Machine-learning estimates, not calculations

W2C(010) (Pbcn) grown on Y2C(0001) (R-3m); estimated r2SCAN+rVV10; work of separation 3.36 J/m²
MoO2(100) (P42/mnm) grown on NbGe2(10-10) (P6222); estimated r2SCAN+rVV10; work of separation 1.67 J/m²
Pt(100) (Fm-3m) grown on BiI3(01-12) (R-3); estimated r2SCAN+rVV10 (remark: this method failed a lab check: work of separation); work of separation 1.7 J/m²
P63/mmc WS2(0001) on Pnma YScO3(100); estimated r2SCAN+rVV10; work of separation 0.38 J/m²
Ca3SnO(110) (Pm-3m) grown on CuInS2(101) (I-42d); estimated r2SCAN+rVV10; work of separation 1.74 J/m²
P213 PtAl(100) on P-421c Pd4Se(100); estimated r2SCAN+rVV10; work of separation 3.33 J/m²
KN3(001) (I4/mcm) grown on NaCl(100) (Fm-3m); estimated r2SCAN+rVV10; work of separation 0.27 J/m²
Pnma TiSi(110) on C2/c Cu6Sn5(100); estimated r2SCAN+rVV10; work of separation 2.38 J/m²